{"compound": "cubic GaAgMgY", "space_group": "F4̄3m", "method": "ML-r2SCAN meta-GGA", "resistivity at 300 K [μΩ cm]": 14.4}
{"compound": "hexagonal Ru₃YB₂", "space_group": "P6/mmm", "method": "ML-r2SCAN meta-GGA", "resistivity at 300 K [μΩ cm]": 36.3}
{"compound": "hexagonal Al₆YLa", "space_group": "P6̄m2", "method": "ML-PBEsol with spin–orbit coupling", "resistivity at 300 K [μΩ cm]": 24.5}
{"compound": "CeRh3", "space_group": "Pm-3m", "method": "ML-r2SCAN meta-GGA", "resistivity at 300 K [μΩ cm]": 12.2}
{"compound": "tetragonal Ti₅Te₄", "space_group": "I4/m", "method": "ML-r2SCAN meta-GGA", "resistivity at 300 K [μΩ cm]": 129}
{"compound": "monoclinic Ga₂Pd₇O₁₀", "space_group": "P2/m", "method": "ML-r2SCAN meta-GGA", "resistivity at 300 K [μΩ cm]": 20.6}
{"compound": "hexagonal Fe₆Si₂Te", "space_group": "P6̄2m", "method": "ML-GGA-PBEsol", "resistivity at 300 K [μΩ cm]": 46.4}
{"compound": "trigonal IrNi₂Sr₃", "space_group": "P3̄m1", "method": "ML-r2SCAN meta-GGA", "resistivity at 300 K [μΩ cm]": 27.5}
{"compound": "cubic MgY₂Si₂", "space_group": "P4̄3m", "method": "ML-r2SCAN meta-GGA", "resistivity at 300 K [μΩ cm]": 45.7}
{"compound": "tetragonal Pt₂MnTi", "space_group": "I4/mmm", "method": "ML-GGA-PBEsol", "resistivity at 300 K [μΩ cm]": 20.6}
{"compound": "trigonal Be₈OsV₃", "space_group": "P3m1", "method": "ML-r2SCAN meta-GGA", "resistivity at 300 K [μΩ cm]": 31.6}
{"compound": "Th2MnIr", "space_group": "P21/m", "method": "ML-GGA-PBEsol", "resistivity at 300 K [μΩ cm]": 68}
{"compound": "tetragonal PdIrTi₄", "space_group": "P4/mmm", "method": "ML-GGA-PBEsol", "resistivity at 300 K [μΩ cm]": 17.8}
{"compound": "cubic Fe₄Co₄Ba₃", "space_group": "I4̄3m", "method": "ML-PBEsol with spin–orbit coupling", "resistivity at 300 K [μΩ cm]": 95}
{"compound": "trigonal NiCuZn₂Ge₂", "space_group": "P3̄1m", "method": "ML-r2SCAN meta-GGA", "resistivity at 300 K [μΩ cm]": 15.1}
{"compound": "rhombohedral Fe₃Nb₂₁ZrB₈", "space_group": "R3m", "method": "ML-r2SCAN meta-GGA", "resistivity at 300 K [μΩ cm]": 86}
{"compound": "rhombohedral CoFe₃Ge₄", "space_group": "R3", "method": "ML-r2SCAN meta-GGA", "resistivity at 300 K [μΩ cm]": 76}
{"compound": "PrNi12Mn6", "space_group": "R-3m", "method": "ML-r2SCAN meta-GGA", "resistivity at 300 K [μΩ cm]": 36.8}
{"compound": "tetragonal Co₂BaN₂", "space_group": "I4/mcm", "method": "ML-r2SCAN meta-GGA", "resistivity at 300 K [μΩ cm]": 46.1}
{"compound": "hexagonal Cu₁₅AlMn₄C₉", "space_group": "P6₃/mmc", "method": "ML-r2SCAN meta-GGA", "resistivity at 300 K [μΩ cm]": 42.1}
{"compound": "SmHf6Zn18Ni5Sn", "space_group": "P21", "method": "ML-r2SCAN meta-GGA", "resistivity at 300 K [μΩ cm]": 66}
{"compound": "cubic Co₁₃Y", "space_group": "Fm3̄c", "method": "ML-GGA-PBEsol", "resistivity at 300 K [μΩ cm]": 15.4}
{"compound": "tetragonal Sn₃Ti₅", "space_group": "P4/nmm", "method": "ML-GGA-PBEsol", "resistivity at 300 K [μΩ cm]": 94}
{"compound": "tetragonal SnIn₂CuBa", "space_group": "I4mm", "method": "ML-r2SCAN meta-GGA", "resistivity at 300 K [μΩ cm]": 20.7}
{"compound": "hexagonal Cu₃CaB₂", "space_group": "P6/mmm", "method": "ML-r2SCAN meta-GGA", "resistivity at 300 K [μΩ cm]": 19.7}
{"compound": "tetragonal RuYSi", "space_group": "P4/nmm", "method": "ML-r2SCAN meta-GGA", "resistivity at 300 K [μΩ cm]": 39.4}
{"compound": "tetragonal CoCrSrP₂", "space_group": "I4̄m2", "method": "ML-PBEsol with spin–orbit coupling", "resistivity at 300 K [μΩ cm]": 46}
{"compound": "monoclinic Al₃Au₈Sr₃", "space_group": "C2/m", "method": "ML-r2SCAN meta-GGA", "resistivity at 300 K [μΩ cm]": 39.5}
{"compound": "hexagonal Ga₂CrMnTh₂", "space_group": "P6̄2m", "method": "ML-PBEsol with spin–orbit coupling", "resistivity at 300 K [μΩ cm]": 120}
{"compound": "orthorhombic Pd₇Fe₁₀Ga₄Zr₆", "space_group": "Pmma", "method": "ML-r2SCAN meta-GGA", "resistivity at 300 K [μΩ cm]": 86}
{"compound": "orthorhombic MoTi₂Ge₆", "space_group": "C222", "method": "ML-r2SCAN meta-GGA", "resistivity at 300 K [μΩ cm]": 27.9}
{"compound": "hexagonal Ni₅Cu₉Al₄Ca₂", "space_group": "P6/mmm", "method": "ML-r2SCAN meta-GGA", "resistivity at 300 K [μΩ cm]": 11.2}